Estimates for ideal, clean interfaces

formula, functional, separation work [J m-2]
Ta2Ni (211) deposited on Pt2Si3 (0001), ML-predicted r2SCAN+rVV10, 4.5